ML estimates for materials that may not exist

* In0.5625Al0.1875Ga0.25P–AlAs0.5P0.5 heterointerface, (001) orientation, at the in-plane lattice constant of In0.25Al0.75As: ML-HSE06 + spin-orbit coupling predicted first layer's gap 1.9 eV
* In0.1875Ga0.8125As–Zn0.9375Cd0.0625Te heterointerface, (001) orientation, at the in-plane lattice constant of InP: ML-HSE06 + spin-orbit coupling predicted first layer's gap 0.6 eV
* Al0.375Ga0.625Sb–InAs0.6875P0.3125 heterointerface, (001) orientation, at the in-plane lattice constant of InP: ML-HSE06 + spin-orbit coupling predicted first layer's gap 0.9 eV
* GaAs0.875Sb0.125–Al0.6875Ga0.3125As0.0625P0.9375 heterointerface, (001) orientation, at the in-plane lattice constant of GaAs: ML-HSE06 + spin-orbit coupling predicted first layer's gap 1.1 eV